Surrogate-model predictions

Q: What does ML-estimated r2SCAN+rVV10 give for CuAl(11-2) (C2/m) on an InN(11-20) (P63mc) substrate (remark: this method failed a lab check: work of separation)?
A: The ideal work of separation is 2.31 J/m^2.